# Surrogate-model predictions for real and hypothetical materials (not simulated directly)

ML-r²SCAN+rVV10 with HSE06 band edges gives hexagonal boron nitride (0001) on top of cubic calcium oxide (100) a valence offset (film less substrate) of -1.57 eV. ML-DFT-r2SCAN predicts that PrPdHg(11-21) (P-62m) has a work function of 3.43 eV. ML-DFT-r2SCAN gives Y3Ni7Mg2 (R-3m) a formation energy of -0.32 eV/atom. ML-r²SCAN+D4 predicts that YBiTe3 (P2_1/m) has a formation energy of -0.94 eV/atom. ML-r²SCAN+U gives In2CuPdS6 (P2_1/c) an estimated band gap of 0.05 eV. ML-DFT-r2SCAN gives Pb4Ho3ScO14 (R-3m) a shear modulus of 78 GPa. ML-GW (G0W0@r²SCAN) predicts that La2Si2GeTe4O17 (R-3) has an estimated band gap of 5.67 eV. ML-HSE06 + spin-orbit coupling predicts that the Al0.625In0.375N/In0.3125Al0.625Ga0.0625N heterojunction on In0.0625Al0.9375N(0001) (remark: this method failed a lab check) has a hole barrier from the first layer into the second of 0.05 eV. ML-r²SCAN+rVV10 gives the (011) surface of CaSiO3 (P212121) an ionization energy of 5.85 eV. ML-DFT-r2SCAN predicts that a dilute solid solution of phosphorus in Al (Fm-3m) has a heat of solution from its element of 0.69 eV. ML-r²SCAN+rVV10 predicts that hexagonal magnesium(10-10) on a cubic aluminum antimonide (110) substrate (remark: this method failed a lab check) has a work of separation of 0.98 J/m². ML-DFT-r2SCAN predicts that BaAu4Ge3 (P4_2/mmc) has a plasma frequency of 4.49 eV. ML-r²SCAN on a learned potential's paths predicts that Ge_i migration in DyScZnGe (P-3m1) (path: the easiest) has a migration barrier of 0.83 eV. ML-r²SCAN+rVV10 gives La2YSb3 (P-3m1) a plasma frequency of 1.41 eV. ML-DFT-HSE06 gives TaCo3Ni5O12(102) (Pmma) (from the bulk band edges) an ionization energy of 6.35 eV. ML-r²SCAN with HSE06's shift predicts that amorphous AlTiSiOx (Al:Ti:Si = 51:37:12) (remark: a learned potential made the glass; this method failed a lab check) has an estimated Tauc gap of 4.31 eV. ML-r²SCAN+U and HSE06 predicts that BaSrMnO4 (I4mm) has a static dielectric constant of 25.2. ML-r²SCAN+rVV10 predicts that ScBiSb2Se4O14 (Pm) has an estimated band gap of 3.47 eV. ML-DFT-r2SCAN predicts that Ga3CuSiNiSn3(100) (Amm2) has a work function of 4.40 eV. ML-DFT-r2SCAN predicts that Ti3Ge(10-10) (P6_3/mmc) has a work function of 4.16 eV. ML-DFT-r2SCAN gives Mg2CdSeTe2 (P-421c) a mean electron effective mass of 0.182 m_e. ML-DFT-r2SCAN gives Ag3VO4 (P-43n) an electronic permittivity of 5.33. ML-DFT-r2SCAN gives Ba3InNi2SnRh (Pmmm) an estimated band gap of 0.00 eV. ML-r²SCAN+rVV10 gives a neutral In vacancy (VIn) in In5P3S3 (Cm) (In-rich limit) a formation energy of 3.67 eV. ML-r²SCAN+rVV10 gives amorphous Hf58Al25Pt17 oxide (remark: a learned potential made the glass) a density of 8.12 g/cm³. ML-r²SCAN with HSE06's shift predicts that amorphous Al-Ba-Si-O-N (cation ratio Al:Ba:Si = 61:34:5, N/(N+O) = 0.35) (remark: a learned potential made the glass; this method failed a lab check) has an estimated Tauc gap of 3.67 eV. ML-HSE06 + spin-orbit coupling predicts that In0.125Ga0.875As0.8125P0.1875/In0.4375Al0.375Ga0.1875P on GaAs(110) (remark: this method failed a lab check) has a hole barrier from the first layer into the second of 0.65 eV. ML-DFT-HSE06 gives Rb3CrCl7 (P4/mbm) an estimated band gap of 0.65 eV. ML-r²SCAN+rVV10 gives amorphous aluminum lanthanum oxide (La/(Al+La) = 0.39) (remark: a learned potential made the glass) a formation energy of -3.46 eV/atom. ML-DFT-r2SCAN gives La/W site exchange in La6WO12 (R-3) (charge: 0) an energy to exchange two nearby atoms of 1.71 eV. ML-DFT-HSE06 predicts that Hf2TiBi3Sb3Se12O6 (P-31c) has an estimated band gap of 1.11 eV. ML-HSE06 + spin-orbit coupling predicts that the In0.125Ga0.875As0.9375Sb0.0625/In0.125Al0.875As0.1875Sb0.8125 heterojunction on GaSb(001) (remark: this method failed a lab check) has an electron barrier from the first layer into the second of 1.24 eV.